Task: estimate the ML-HSE06, on the structure from r²SCAN result for Pr3BiO6 (Ia-3, No. 206).
Answer: HSE06 electronic dielectric constant 4.35